Machine-learning estimates, not calculations

## monoclinic HfO2 (P21/c), Al on Hf's site next to interstitial O
ML-predicted HSE results
complex binding energy for Al_Hf′ + O_i^× → (Al_Hf-O_i)′ (positive if bound): 0.63 eV